## BaLaNbVPb2O9 (C2/m)
ML-r2SCAN+U results
hole mass: 8 m_e

## CaCuSbTe₃ (#11)
ML-r2SCAN+rVV10 results
hole mass: 0.8 m_e

## Cu₂CdO₄ (#141)
ML-r2SCAN+U results
hole mass: 3.0 m_e

## Cs5InCl6 (C2/m)
ML-r2SCAN+rVV10 results
hole mass: 12 m_e

## C9H16N2O3 (P-1)
ML-r2SCAN+rVV10 results
hole mass: 10 m_e

## Mn(OH)₂ (#164)
ML-r2SCAN+U results
hole mass: 5 m_e

## ZrTa₂O₇ (#174)
ML-r2SCAN+rVV10 results
hole mass: 4 m_e

## Li₄AlTaO₆ (#5)
ML-r2SCAN meta-GGA results
hole mass: 2.4 m_e

## Na₂Ga₂TeS₂ (#12)
ML-r2SCAN meta-GGA results
hole mass: 0.6 m_e

## Sr₂ZrO₄ (#33)
ML-r2SCAN meta-GGA results
hole mass: 7 m_e

## TlBa₂Hf₂TaO₉ (#3)
ML-r2SCAN meta-GGA results
hole mass: 1.4 m_e

## Tl₅Se₂Cl (#140)
ML-r2SCAN+rVV10 results
hole mass: 0.29 m_e

## AcGaN₂ (#20)
ML-r2SCAN meta-GGA results
hole mass: 1.0 m_e

## Nd₃Cu₃P₄ (#220)
ML-r2SCAN meta-GGA results
hole mass: 0.9 m_e

## Cs₁₂Ag₆Bi₅AuF₃₆ (#12)
ML-r2SCAN, averaged at 300 K, over all directions results
mean hole mass: 1.9 mₑ

## AgMnAuO4 (Imma)
ML-r2SCAN+U results
hole mass: 2.3 m_e